At the ML-r2SCAN+rVV10 level, Fm-3m Al(100) on Pnma La2TiO5(100) (remark: this method failed a lab check) shows a work of interfacial separation of 1.23 J m-2.

According to ML-r2SCAN+rVV10, Fm-3m BaF2(110) on Fm-3m K2PdCl6(111) (remark: this method failed a lab check) has a work of interfacial separation of 0.30 J m-2.